# Values estimated by a neural network for materials that may not exist (not simulated directly)

(100) Mg$_{4}$Pd$_{2}$AgAuBi$_{4}$ surface (I-4) by ML-RPBE -> energy of hydrogen adsorption with the revised Perdew–Burke–Ernzerhof (RPBE) functional 0.17 eV
(10-2) Fe$_{4}$ZnC surface (C2/c) by ML-RPBE -> energy of hydrogen adsorption with the revised Perdew–Burke–Ernzerhof (RPBE) functional -0.52 eV
(111) Ti$_{4}$GeTe$_{8}$ surface (F-43m) by ML-r²SCAN -> E$_{ads}$(O) from r2SCAN -1.09 eV
Ti3Co6SiPd2 (Cm), (010) surface by an ML model of the study of adsorption in HSE06+D4 (starting from r2SCAN+rVV10's structures) -> CO adsorption energy (HSE06+D4) -2.36 eV
(001) Ta$_{2}$NbFe$_{8}$Ga surface (I4mm) by ML-RPBE -> energy of nitrogen adsorption with the revised Perdew–Burke–Ernzerhof (RPBE) functional -1.44 eV
(0001) Mn$_{2}$AlC surface (P6$_{3}$/mmc) by ML-r²SCAN -> E$_{ads}$(H) from r2SCAN -0.97 eV
(20-21) CoSb$_{2}$Te$_{5}$ surface (P3) by an ML model of the study of adsorption in HSE06 (starting from r2SCAN's structures) -> E$_{ad}$ of H using HSE06 0.02 eV
(001) ZrVTe$_{4}$ surface (C2/m) by ML-BEEF-vdW, on RPBE's structures -> adsorption energy ΔE_Cl calculated with the BEEF-vdW functional 0.23 eV
(010) AlSbTe$_{3}$ surface (Cmc2$_{1}$) by an ML model of the study of adsorption in HSE06+D4 (starting from r2SCAN+rVV10's structures) -> hydrogen adsorption energy E$_{ads}$ at the HSE06-D4 level 1.40 eV
V2Ni (Fmmm), (111) surface by ML-RPBE -> energy of oxygen adsorption with the revised Perdew–Burke–Ernzerhof (RPBE) functional -2.20 eV
yttrium(III) phosphide (YP) (P6$_{3}$/mmc), (10-10) surface plane by ML-RPBE -> energy of carbon adsorption with the revised Perdew–Burke–Ernzerhof (RPBE) functional 3.53 eV
(310) TaBr$_{2}$ surface (P4$_{2}$/mnm) by ML-r²SCAN -> E$_{ads}$(F) from r2SCAN -0.93 eV